* orthorhombic F18Na4Sn3Sr (#63): ML-r2SCAN SOC-corrected cohesive energy 4.22 eV/atom